Machine-learning estimates, not calculations

ML-predicted r2SCAN gives vacancy-mediated P diffusion in HfO2 (Pca21) (polar orthorhombic, on O's site, paired with a vacancy of O, charge +3) a long-range migration barrier of 1.55 eV.